# Predictions of a model fitted to DFT

formula & symmetry & system & method & remark & result \\
\hline
Ac1 N1 O2 Zr1(100) surface & Pc & - & ML-DFT-r2SCAN & - & ionization energy 4.3 eV \\
Ga5 Na1 S8(110) surface & P-42m & from the bulk band edges & ML-DFT-HSE06 & - & ionization energy 6.7 eV \\
film of cubic BAs(110) on tetragonal CuGaSe2(110), fit 2 & - & - & ML-r2SCAN+rVV10 & this method failed a lab check & ideal work of separation 1.0 J m-2 \\
Ag2 Ga2 Ni1(101) surface & I4/mmm & - & ML-DFT-r2SCAN & - & energy of hydrogen adsorption with the regularized-restored SCAN (r²SCAN) functional -0.1 eV \\